Estimates for ideal, clean interfaces

ML-predicted r²SCAN+rVV10 predicts that tetragonal MgSiAs2(001) with a tetragonal MnPt(001) overlayer (remark: this method failed a lab check: work of separation) has a work of separation W_sep of 2.37 J m-2.
ML-predicted r²SCAN+rVV10 gives cubic La2Zr2O7(110) with a cubic LuS(100) overlayer (remark: this method failed a lab check: work of separation) a work of separation W_sep of 1.13 J m-2.
ML-predicted r²SCAN+rVV10 predicts that cubic Pd3Sn(100) with a cubic Pt(111) overlayer has a work of separation W_sep of 3.63 J m-2.
ML-predicted r²SCAN+rVV10 gives cubic MgAu(111) with a TaN(10-11) [P-62m] overlayer a work of separation W_sep of 2.16 J m-2.
ML-predicted r²SCAN+rVV10 predicts that cubic SiC2N4(100) with a cubic PaN(100) overlayer (remark: this method failed a lab check: work of separation) has a work of separation W_sep of 2.44 J m-2.
ML-predicted r²SCAN+rVV10 predicts that hexagonal BaAg5(0001) with a hexagonal ThNi2(0001) overlayer has a work of separation W_sep of 2.45 J m-2.
ML-predicted r²SCAN+rVV10 gives Im-3m W(110) on R-3m KPrO2(10-14) (remark: this method failed a lab check: work of separation) a work of separation W_sep of 0.93 J m-2.
ML-predicted r²SCAN+rVV10 gives orthorhombic SrHfO3(010) with an orthorhombic FeP2(101) overlayer a work of separation W_sep of 1.76 J m-2.
ML-predicted r²SCAN+rVV10 predicts that cubic TiRu(111) with a trigonal Sc2C(0001) overlayer has a work of separation W_sep of 3.54 J m-2.
ML-predicted r²SCAN+rVV10 gives TaN(11-20) [P-62m] with a cubic HfN(100) overlayer a work of separation W_sep of 3.21 J m-2.
ML-predicted r²SCAN+rVV10 predicts that rhombohedral GaGeTe(0001) with a trigonal SrSb2O6(11-20) overlayer has a work of separation W_sep of 0.34 J m-2.
ML-predicted r²SCAN+rVV10 gives Fd-3m LiGa(111) on P63/mmc Ti(10-10) a work of separation W_sep of 2.26 J m-2.